Rough figures, taken from calculations and perturbed at random

Crystal  Symmetry  Case  Functional  Remark  Result
cubic diamond (C)  -  Sn on the C sublattice paired with B on the C sublattice at nearest-neighbour distance  approximate HSE06  -  reaction energy gain for B_C(-1) + Sn_C(0) + h⁺ → B_C–Sn_C(0) 1.33 eV
wurtzite AlN  -  Be substituting for Al paired with the Al vacancy  approximate HSE06  Be_Al–v_Al(-4) may not be converged; Be_Al–v_Al can rearrange into a lower defect; v_Al can rearrange into a lower defect  fixed-charge binding energy (q = -4) -1.7 eV
monoclinic ZrO2  -  La interstitial carrying total charge +3  approximate r2SCAN  -  migration enthalpy (along [1 -1 0]) 2.28 eV
m-HfO2  -  Si_Hf-Zr_Hf pair  approximate HSE06  -  transition level above valence band (0/-1) 4.49 eV
cubic GaAs  -  Si atom occupying an As site beside a Si atom occupying an As site  approximate HSE06  -  transition level below conduction band (-1/-2) 1.04 eV
zircon, ZrSiO4  -  complex of the Y_Zr substitutional defect and the N_O substitutional defect at nearest-neighbour separation  approximate HSE06  -  0/-1 level relative to the VBM 2.28 eV
SiC  P63mc  substitutional P on the Si sublattice diffusing with a Si vacancy [-2], 4H, unpaired electrons: 1  approximate r2SCAN  -  kinetic barrier to long-range diffusion (within the (0 0 1) plane) 3.08 eV
bixbyite In2O3  -  Al at a site normally held by In immediately neighbouring a single Mo atom replacing In  approximate HSE06  -  (+3/+2) level measured from the valence band maximum 1.2 eV
α-quartz SiO2  -  Ga on Si's site next to interstitial H  approximate HSE06  -  binding energy (positive if they attract) (Fermi level at the conduction band's bottom) -1.09 eV
wurtzite GaN  -  complex of substitutional iron on the gallium sublattice and the nitrogen vacancy  approximate HSE06  -  binding energy for all-neutral constituents 1.06 eV
bixbyite Sc2O3  -  empty Sc lattice site directly beside the Al-on-Sc substitution  approximate HSE06  -  binding energy (positive if they attract) (Al_Sc(0) + v_Sc(-3) → Al_Sc–v_Sc(-3)) -0.13 eV
tungstenite (WS2)  P63/mmc  substitutional Cl on the S site adjacent to a single H interstitial  approximate HSE06  -  thermodynamic charge transition level (0/-1) from the valence band 1.74 eV
diamond-cubic Ge  Fd-3m  one Bi atom in place of a host Ge atom and the Si_Ge substitutional defect side by side  approximate HSE06  -  binding energy (positive if they attract) (Fermi level at mid-gap) 0.16 eV
InGaAs2  -  Co atom at an interstitial site, q = +1, ordered zinc-blende, unpaired electrons: 2  approximate r2SCAN  The search reached its limit of time before it had tried every likely hop, so a lower path is likelier than usual  long-range migration barrier (within the (0 0 1) plane) 0.16 eV
quartz-type GeO2  -  Al in place of one Ge atom next to substitutional Si on the Ge sublattice  approximate HSE06  -  binding energy, neutral complex from neutral partners 0.21 eV
hafnon (HfSiO4)  -  complex of the B-on-Si substitution and a single La atom replacing Hf at nearest-neighbour separation  approximate HSE06  -  binding energy with the Fermi level at the conduction band's bottom 0.13 eV